Estimated by a model fitted to DFT

surrogate HSE06 predicts that interstitial N atoms, q = +1 in HfO2 (monoclinic) has a migration energy of 2.47 eV.